crystal & method & remark & result \\
\hline
Be(0001) on an InP(110) substrate & ML-r2SCAN+rVV10 with HSE06 band edges & this method failed a lab check & electron barrier 0.04 eV \\
Pb(001) on WSi$_{2}$(101) (molybdenum disilicide structure) & ML-r2SCAN+rVV10 & this method failed a lab check & work of separation 1.38 J/m² \\